Approximate values from a learned model for known or invented materials

At the ML model of a learned potential level, a-GaGeSe (atomic ratio Ga:Ge:Se = 12:26:62) shows a mass per unit volume of 4.38 g/cm^3.
According to ML-r2SCAN+rVV10, Fm-3m Al(111) on Pbam Y4C5(010), fit 2 (remark: this method failed a lab check) has a work of separation (WoS) of 2.16 J m⁻².